Task: estimate the ML-DFT-r2SCAN result for tetragonal Ga2LaO6Y (I4_1).
Answer: electron band mass 0.43 m_0

Q: What does ML-DFT-r2SCAN give for a (0001) slab of rhombohedral Bi3CsO6 (R-3)?
A: The ionization energy is 3.87 eV.

Task: estimate the ML-r2SCAN+U result for rhombohedral Ba4Mn3O12Sn (R-3m) (temp. 300 K).
Answer: monoisotopic lattice thermal conductivity 5.1 W m-1 K-1

Q: What does ML-r2SCAN+rVV10 give for C12H17Cl2NO4 (P-1)?
A: The hole effective mass m_p* is 11.2 m_0.

Task: estimate the ML-DFT-r2SCAN result for the Ni2B/GaSb (110) metal-semiconductor junction.
Answer: interface energy 0.98 J/m^2

Q: What does ML-r2SCAN+U give for triclinic H4O2PPo6V3 (P1)?
A: The bulk modulus is 21.9 GPa.

Task: estimate the ML-DFT-r2SCAN result for a (110) slab of tetragonal CoNi6Rh (P4/mmm).
Answer: *CO adsorption energy ΔE from r2SCAN -1.95 eV

Q: What does ML-DFT-HSE06 give for interstitial H in La3Mo4O16F (P-1) (remark: further charges may be stable)?
A: The E(+1/0) - E_VBM is 3.88 eV.